Surrogate-model predictions

With ML-estimated r²SCAN+rVV10, we obtain for Rh2P(111) with a TiB2(0001) overlayer a work of separation of 4.74 J m⁻².

With ML-estimated r²SCAN+rVV10, we obtain for Al3Sc(111) in contact with Ru-ended RuSi(111) (remark: this method has passed no lab check, and failed one on pairs that react) a work of separation of 3.68 J m⁻².

Calculations on TbAs(100) with a Ti8C5(01-12) overlayer with ML-estimated r²SCAN+rVV10 yield a work of separation of 2.32 J m⁻².

Calculations on P4132 Nb3Al2C(110) on I4/mmm Pt2Si(101) with ML-estimated r²SCAN+rVV10 yield a work of separation of 3.46 J m⁻².